crystal & space group & system & method & remark & result \\
\hline
Ru (10$\bar{1}$1) [P6$_3$/mmc] contact on LiBr (100) [Fm$\bar{3}$m] & - & - & ML-r²SCAN+rVV10 with HSE06 band edges & this method failed a lab check & n-type SBH 2.69 eV \\
C4H8N2O2S & P-1 & (100) surface & ML-r²SCAN+rVV10 & - & E$_{vac}$ − E$_{VBM}$ 5.44 eV \\
Rh3SnAg2 & P-31m & - & ML-r²SCAN & - & modulus of elasticity in shear 55 GPa \\
CaMg2SiF10 & P1 & - & ML-r²SCAN+rVV10, averaged at 300 K & - & average effective mass of holes 18.3 mₑ \\
lithium niobate & Pm$\bar{3}$m & - & ML-r²SCAN & - & m$_h$ 1.47 mₑ \\
Ga(010) on LaAlO3(10−14) (rhombohedral perovskite structure) & - & - & ML-r²SCAN+rVV10 with HSE06 band edges & - & n-type SBH 1.44 eV \\
MgTa$_2$N$_4$ & R$\bar{3}$ & - & ML-r²SCAN & without LO-TO splitting & ω$_{max}$(Γ) 963 cm⁻¹ \\
titanium & P6$_3$/mmc & dilute Sr impurity & ML-r²SCAN & - & solution energy E$_{sol}$ (elemental solute reference) 3.34 eV \\
Cd$_2$SeS & P3m1 & F$_\text{Se}$ center, under the most favorable growth conditions for the defect & ML-r²SCAN+rVV10 with HSE06 band edges & further charges may be stable & defect formation energy E^f for a mid-gap Fermi level 0.57 eV \\
BaMgNi$_2$O$_6$ & R$\bar{3}$ & - & ML-r²SCAN & - & m$_h$ 3.7 mₑ \\
Os (0001) on a N-terminated tungsten carbide-structured TaN (0001) substrate & - & - & ML-r²SCAN+rVV10 & this method failed a lab check & interfacial cleavage energy 3.75 J/m2 \\
YTiAlBi$_{12}$O$_{23}$ & I23 & - & ML-r²SCAN & - & modulus of elasticity in shear 32.7 GPa \\
Hf7Mn3Cr7N16 & P4mm & (110) surface & ML-GGA-PBEsol & - & E$_{vac}$ − E$_F$ 3.66 eV \\
VPt$_3$ deposited on BAs (110) & - & - & ML-r²SCAN & - & specific interfacial energy 1.10 J/m2 \\
MgIr/HfO$_2$ gate stack & - & - & ML-r²SCAN & a learned potential made the glass & rigid work of separation 2.68 J/m2 \\
Os (0001) on a SrO-terminated SrTiO$_3$ (001) substrate & - & - & ML-r²SCAN+rVV10 with HSE06 band edges & - & n-type SBH 1.75 eV \\
SrAuPt & P4/nmm & - & ML-r²SCAN & - & plasma frequency ω$_p$ 3.91 eV \\
SmDy2Cu3Sb4 & Pca21 & - & ML-r²SCAN & 4f levels left out & predicted bandgap 0.00 eV \\
Zr$_3$PdAg$_3$ & Imm2 & - & ML-r²SCAN & - & formation energy from the elements -0.17 eV atom⁻¹ \\
GeSiTe$_3$ & R3 & Te$_\text{i}$ center, under the most favorable growth conditions for the defect & ML-r²SCAN+rVV10 with HSE06 band edges & further charges may be stable & defect formation energy E^f for a mid-gap Fermi level 1.09 eV \\
YAgCr$_2$O$_8$ & C2/c & - & ML-r²SCAN+U & - & modulus of elasticity in shear 28.0 GPa \\
MgCl$_2$ (0001) [P$\bar{3}$m1]/YF$_3$ (111) [Pnma] & - & - & ML-r²SCAN+rVV10 with HSE06 band edges & - & valence band step from YF$_3$ to MgCl$_2$ 1.34 eV \\
Lu$_2$Si$_2$O$_7$ (110) [C2/m]/Ca$_2$GeO$_4$ (101) [Pnma] & - & - & ML-r²SCAN+rVV10 with HSE06 band edges & - & valence band step from Ca$_2$GeO$_4$ to Lu$_2$Si$_2$O$_7$ -0.07 eV \\
C$_{14}$H$_{13}$ClO$_4$ & P$\bar{1}$ & Cl–C antisite pair, charge: 0 & ML-r²SCAN & - & swap energy ΔE$_{swap}$ for two nearby atoms 2.51 eV \\
CaRuV2O8 & I-4m2 & Dy on Ru's site & ML-HSE & further charges may be stable; 4f levels left out & transition level ε(+/0) measured from the VBM 0.37 eV \\
GeSF$_2$ & Pnna & (101) surface plane, from the bulk band edges & ML-r²SCAN+rVV10 & - & E$_{vac}$ − E$_{VBM}$ 7.92 eV \\
Y3AuZn8 & R3m & (10-17) surface & ML-r²SCAN & - & E$_{vac}$ − E$_F$ 3.66 eV \\
SiO$_2$/HfO$_2$ (amorphous, oxide dipole layer with V/Y = 75/25) & - & - & ML-r²SCAN & a learned potential made the glass; this method failed a lab check; the HfO2 is largely crystalline & Vth change -0.224 V \\
Cr2Ir3Zn & P4/mmm & (100) surface & ML-r²SCAN & - & E$_{vac}$ − E$_F$ 4.27 eV \\
a-NbLaO$_x$ (Nb:La = 52:48) & - & - & ML-r²SCAN+rVV10 & a learned potential made the glass & Young's modulus 76 GPa \\
Na$_2$Sc$_2$TiS$_6$ & C2/m & (20$\bar{1}$) surface plane & ML-r²SCAN & - & E$_{vac}$ − E$_{VBM}$ 5.51 eV \\
Hf$_8$Ta$_6$NbCu$_6$Bi$_3$ & Cmmm & - & ML-r²SCAN & - & plasma frequency ω$_p$ 2.85 eV \\